Estimates for ideal, clean interfaces

## Ir (110)/cubic GaN (110) stack
ML-predicted r2SCAN+rVV10 results
remark: this method failed a lab check: work of separation
work of separation: 2.94 J m-2

## Sn (100)/YCuO2 (11-22) stack
ML-predicted r2SCAN+rVV10 results
remark: this method failed a lab check: work of separation
work of separation: 0.84 J m-2